Surrogate-model predictions

We ran ML-predicted HSE06 on the first-neighbour pair formed by the N_O substitutional defect and the N interstitial in monoclinic HfO2 (remark: shallow levels aren't counted) and found that its (0/-2) level measured from the valence band maximum is 3.35 eV.

We ran ML-estimated HSE06 on Sn on Zr's site next to a vacancy of Zr in baddeleyite (ZrO2) (remark: shallow levels aren't counted) and found that its (-4/-6) level measured from the valence band maximum is 4.75 eV.

When Fe at an Al site next to a Si atom occupying an Al site in α-Al2O3 (space group R-3c) is calculated with ML-HSE06 (remark: shallow levels aren't counted), the location of ε(+3/+2) above the valence band edge is 0.06 eV.

We ran estimated HSE06 on one F atom in an interstitial position in the first coordination shell of S occupying one N site in wurtzite GaN (remark: shallow levels aren't counted) and found that its transition level above valence band (+2/0) is 0.26 eV.